# Neural-network predictions for possibly hypothetical materials (not first-principles results)

With ML-r2SCAN with HSE06 band edges, we obtain for substitutional selenium on the arsenic site in LaZnAsO [#129] (remark: further charges may be stable) a (+1/0) thermodynamic transition level above the valence band edge of 1.29 eV.
With ML-HSE06, we obtain for substitutional hafnium on the yttrium site in YIn₃N₄ [#8] (remark: further charges may be stable) a (+1/0) thermodynamic transition level above the valence band edge of 1.43 eV.